Approximate values from a learned model:

Calculations on Ir (001)/NaCl (110) with ML-r²SCAN+rVV10 with HSE06 band edges yield a barrier height Φ$_{Bn}$ of 2.9 eV.
Calculations on Fe(110) on Al2SiO5(101) (andalusite structure) with ML-r²SCAN+rVV10 with HSE06 band edges yield a barrier height Φ$_{Bn}$ of 2.7 eV.
Calculations on Pt(111) on TeO2(100) (paratellurite structure) with ML-r²SCAN+rVV10 with HSE06 band edges yield a barrier height Φ$_{Bn}$ of 2.4 eV.
With ML-r²SCAN+rVV10 with HSE06 band edges, we obtain for V (110)/Li$_{3}$PO$_{4}$ (110) a barrier height Φ$_{Bn}$ of 3.5 eV.
With ML-r²SCAN+rVV10 with HSE06 band edges, we obtain for NiAl (110)/MgTiO$_{3}$ (0001) a barrier height Φ$_{Bn}$ of 1.3 eV.
With ML-r²SCAN+rVV10 with HSE06 band edges, we obtain for Cu(001) on Sn-ended SrSnO3(010) (orthorhombic perovskite structure) a barrier height Φ$_{Bn}$ of 0.9 eV.
With ML-r²SCAN+rVV10 with HSE06 band edges, we obtain for Mo (110)/4H-type SiC (11$\bar{2}$0) a barrier height Φ$_{Bn}$ of 1.4 eV.
Calculations on Fe(110) on CaO(110) (rock salt structure) with ML-r²SCAN+rVV10 with HSE06 band edges yield a barrier height Φ$_{Bn}$ of 1.8 eV.
Calculations on Pd(111) on CaTiO3(100) (orthorhombic perovskite structure) with ML-r²SCAN+rVV10 with HSE06 band edges yield a barrier height Φ$_{Bn}$ of 0.6 eV.
With ML-r²SCAN+rVV10 with HSE06 band edges, we obtain for Zr(0001) on Ta3N5(011) (pseudobrookite structure) a barrier height Φ$_{Bn}$ of 0.2 eV.
Calculations on Ta (110)/HfSiO$_{4}$ (101) with ML-r²SCAN+rVV10 with HSE06 band edges yield a barrier height Φ$_{Bn}$ of 2.7 eV.
Calculations on Cu(111) on CaO(001) (rock salt structure) with ML-r²SCAN+rVV10 with HSE06 band edges yield a barrier height Φ$_{Bn}$ of 2.8 eV.